Surrogate-model predictions for real and hypothetical materials (not simulated directly).

| Formula | Space group | System | Method | Result |
|---|---|---|---|---|
| Mg5Mo4Zn | P4/mmm | - | ML-r2SCAN | width of hyperbolic range 0.00 eV |
| C10H11BrClNO3 | P21, no. 4 | - | ML-r2SCAN+rVV10 | distance to the next conduction band 0.0 eV |
| Li2SO4 | Fddd, no. 70 | temperature: 300 K | ML-r2SCAN | lattice thermal conductivity 4 W/(m K) |
| Y24TiZn7Sb4 | F-43m, no. 216 | - | ML-r2SCAN | cohesive energy 3.8 eV/atom |
| Tm2GeTe2Se2 | I-43m | at 300 K | ML-r2SCAN+rVV10 | lattice thermal conductivity 1.1 W/(m K) |
| Sc2RhGaC | P4/mmm, no. 123 | - | ML-r2SCAN | absorption of a small sphere in water (400 to 700 nm) 16 μm²/μm³ |
| K3Sr5ThF17 | Pm, no. 6 | - | ML-r2SCAN shifted to the HSE06 gap | onset of direct absorption at 1 per μm 9.0 eV |
| AgYF4 | Cmmm, no. 65 | - | ML-r2SCAN shifted to the HSE06 gap | estimated onset above band gap 1.09 eV |
| Mg3SbN | P63/mmc, no. 194 | - | ML-r2SCAN+rVV10 | electron mass (in the ab plane) 0.3 m_e |
| Mg18ZrCu3Ag6 | R3m, no. 160 | - | ML-r2SCAN | resistivity times mean free path along best axis 19 ×10⁻¹⁶ Ω m² |
| Sr2Ga2SiO7 | P21, no. 4 | - | ML-r2SCAN | mean sound speed 3.7 km/s |
| PtZr4Zn | P4/mmm, no. 123 | - | ML-r2SCAN | hydrostatic bulk modulus 122 GPa |